Estimates, from a fitted model

For each compound: ML-estimated zero-frequency dielectric constant; ML-estimated band gap [eV]
Cu2Mg0.95Zn0.05WO6 13.1, 2.40
Ba2Er2MoO7 21.2, 1.16
Na0.63Ag1.37WO4 11.0, 3.26
Ba2EuPO6 18.4, 3.44
Ba2HoNbO6 39.4, 3.80
Ge2As2O 12.9, 1.49
TmTaO4 [No. 15] 16.8, 5.10
Ga4C3 18.6, 1.57
GeSn6O8 13.1, 2.21
Bi3AsSe3 144, 0.43
GeCuTeO6 10.7, 2.84
CeGaO3 23.8, 2.53
GaCoSe2 12.8, 1.01
CeTiNbO6 38.4, 2.31
NaLaC2O6 9.3, 6.38
SiC0.6O0.4 9.4, 2.67
Na0.3Ag1.7MoO4 9.8, 3.04
SrSi3GeO9 [No. 188] 7.4, 6.61
BP0.25N0.75 8.1, 3.37
K3SrHAs2O8 8.4, 5.16
SrCe0.7La0.008Nd0.192In0.1O2.85 [No. 62] 20.9, 3.57
Ca2MnSi2O7 10.4, 4.98
BiI2.7Br0.3 [R-3] 10.5, 1.81
Ca2Al2Ge4N4O7 8.9, 4.37
Ce2Br6O19 9.2, 3.55
Na2Ca6Pt3N8C 13.8, 1.46
NaLi3MnCl6 7.1, 5.06
Ca0.99Co0.01O 11.9, 5.89
Ba2LaNbTe6 25.1, 0.50
Ba1.94Mg0.06ZnGe2O7 8.7, 5.03
EuO6TaZr 27.1, 3.67
SrEuTi2O6 164, 1.99